# Machine-learning estimates

[ML-DFT-r2SCAN] tetragonal Y₂PdAg in P4/mmm: E_form = -0.60 eV atom⁻¹
[ML-DFT-r2SCAN] monoclinic Sc₄CS in C2/m: E_form = -1.01 eV atom⁻¹